A fitted model's guesses for possibly hypothetical materials (not first-principles results):

At the ML-r²SCAN+rVV10 with HSE06 band edges level, Mn_Cu in Cu2Ga2Te3S (space group No. 5) (remark: further charges may be stable) shows a transition level above valence band (+1/0) of 1.28 eV. According to ML-HSE, H_i in barium digermanate (BaGe2O5) (space group No. 64) (remark: further charges may be stable) has a transition level above valence band (+1/0) of 3.86 eV. According to ML-DD-RSH-CAM, v_Si in Li2MgSi (space group No. 215) (remark: further charges may be stable) has a transition level above valence band (+1/0) of 0.37 eV. According to ML-r²SCAN with HSE06 band edges, Ge_P in Ba3Cd2Sc2P2O5 (space group No. 139) (remark: further charges may be stable) has a transition level above valence band (+1/0) of 0.21 eV. According to ML-r²SCAN with HSE06 band edges, Mn_Al in beta-silver aluminum oxide (remark: further charges may be stable) has a transition level above valence band (+1/0) of 1.38 eV. At the ML-r²SCAN+rVV10 with HSE06 band edges level, Ga_Ca in Ca2GaSiP (space group No. 11) (remark: further charges may be stable) shows a transition level above valence band (+1/0) of 0.33 eV. At the ML-r²SCAN with HSE06 band edges level, F_Se in ZnRh2Se4 (space group No. 227) (remark: further charges may be stable) shows a transition level above valence band (+1/0) of 0.97 eV. At the ML-r²SCAN with HSE06 band edges level, H_i in LiHg2AlS4 (space group No. 121) (remark: further charges may be stable) shows a transition level above valence band (+1/0) of 2.14 eV. According to ML-r²SCAN+rVV10 with HSE06 band edges, As on In's site in InAl3As4 (space group P-43m) (remark: further charges may be stable) has a transition level above valence band (+1/0) of 1.07 eV. At the ML-r²SCAN+rVV10 with HSE06 band edges level, La on Ba's site in Ba2TiS4 (space group Pnma) (remark: further charges may be stable) shows a transition level above valence band (+1/0) of 2.51 eV. According to ML-HSE, interstitial O in MgNb2Cd4SO13 (space group P-1) (remark: further charges may be stable) has a transition level above valence band (+1/0) of 1.09 eV. At the ML-HSE level, v_As in Sr3Si2As4 (space group No. 15) (remark: further charges may be stable) shows a transition level above valence band (+1/0) of 1.47 eV. At the ML-DD-RSH-CAM level, Al_i in CaAl2As2O7 (space group No. 155) (remark: further charges may be stable) shows a transition level above valence band (+1/0) of 4.98 eV. According to ML-r²SCAN with HSE06 band edges, F_O in BaLa2As2O7 (space group No. 136) (remark: further charges may be stable) has a transition level above valence band (+1/0) of 2.52 eV. According to ML-r²SCAN with HSE06 band edges, H_i in calcium selenate (CaSeO4) (space group No. 88) (remark: further charges may be stable) has a transition level above valence band (+1/0) of 3.46 eV. At the ML-r²SCAN with HSE06 band edges level, I on S's site in ZnIn4P4S (space group P1) (remark: further charges may be stable) shows a transition level above valence band (+1/0) of 1.48 eV. At the ML-r²SCAN with HSE06 band edges level, Te_Si in WSiP3 (space group No. 166) (remark: further charges may be stable) shows a transition level above valence band (+1/0) of 0.76 eV. At the ML-r²SCAN+rVV10 with HSE06 band edges level, Nd_Cd in MgCd3Se4 (space group No. 215) (remark: further charges may be stable; 4f levels left out) shows a transition level above valence band (+1/0) of 2.04 eV. At the ML-HSE level, N_i in C17H12N2O3 (space group No. 9) (remark: further charges may be stable) shows a transition level above valence band (+1/0) of 0.72 eV. At the ML-HSE level, C on N's site in Li3BN2 (space group P21/c) (remark: further charges may be stable) shows a transition level above valence band (+1/0) of 0.63 eV. At the ML-r²SCAN+rVV10 with HSE06 band edges level, Ag_i in K2RbAg3Sb2 (space group No. 166) (remark: further charges may be stable) shows a transition level above valence band (+1/0) of 1.44 eV. According to ML-r²SCAN+rVV10 with HSE06 band edges, S_Te in Ga2TeS2 (space group No. 109) (remark: further charges may be stable) has a transition level above valence band (+1/0) of 0.06 eV. At the ML-r²SCAN with HSE06 band edges level, v_Cu in Ce3Cu3Sb4 (space group No. 108) (remark: further charges may be stable) shows a transition level above valence band (+1/0) of 0.16 eV. At the ML-HSE level, O vacancy in BaLa2O4 (space group Fd-3m) (remark: further charges may be stable) shows a transition level above valence band (+1/0) of 4.06 eV.